Machine-learning estimates, not calculations

monoclinic HfO2 in P21/c, O_i–Hf_O by estimated DFT-HSE06 (remark: shallow levels aren't counted) → charge-state transition level (3-/2-) under the CBM 0.18 eV
hexagonal La2O3 in P-3m1, Mn_i–Be_La by surrogate DFT-HSE06 (remark: shallow levels aren't counted) → charge-state transition level (4+/6+) under the CBM 4.69 eV
molybdenite (MoS2) in P63/mmc, Na_i–N_i by ML-DFT-HSE06 (remark: shallow levels aren't counted) → charge-state transition level (0/+) under the CBM 1.09 eV
Si, O_i–Ag_Si by ML-DFT-HSE06 (remark: shallow levels aren't counted) → charge-state transition level (0/+) under the CBM 0.84 eV
hafnon (HfSiO4), Zn_Si–K_Hf by estimated DFT-HSE06 (remark: shallow levels aren't counted) → charge-state transition level (2-/-) under the CBM 5.33 eV
ordered Hf0.5Zr0.5O2 in Pc, P_Zr–Al_Hf, an ordered alloy by ML-predicted DFT-HSE06 (remark: shallow levels aren't counted) → charge-state transition level (4-/2-) under the CBM 0.51 eV
low quartz (SiO2), Zn_Si–C_O by estimated DFT-HSE06 (remark: shallow levels aren't counted) → charge-state transition level (4-/3-) under the CBM 0.93 eV